Estimates for ideal, clean interfaces

ML-predicted r²SCAN+rVV10 gives P4/nmm Bi₂OS₂(001) with a C2/m CuAl(001) overlayer (remark: this method failed a lab check: work of separation) a separation work of 0.98 J/m^2. ML-predicted r²SCAN+rVV10 gives P6̄m2 WC(101̄1) with an I4/mmm WSi₂(110) overlayer a separation work of 4.61 J/m^2. ML-predicted r²SCAN+rVV10 gives I4/mmm Na₂HgO₂(110) with a Pm3̄m SrTl(110) overlayer (remark: this method failed a lab check: work of separation) a separation work of 1.02 J/m^2. ML-predicted r²SCAN+rVV10 predicts that Pm3̄m Fe₄N(100) with an I4₁md NbAs(001) overlayer has a separation work of 4.64 J/m^2. ML-predicted r²SCAN+rVV10 gives P4/mmm FePt(001) with a Pnma PdGe(111) overlayer a separation work of 3.88 J/m^2. ML-predicted r²SCAN+rVV10 predicts that Fm3̄m Pd(110) with a Pbcn Mo₂C(111) overlayer has a separation work of 4.75 J/m^2. ML-predicted r²SCAN+rVV10 gives Im3̄m K(100) with a P2₁2₁2 Pd₇Se₄(010) overlayer a separation work of 1.42 J/m^2. ML-predicted r²SCAN+rVV10 predicts that F4̄3m YNiSb(110) with an I4/mmm TiH₂(112) overlayer (remark: this method failed a lab check: work of separation) has a separation work of 2.24 J/m^2.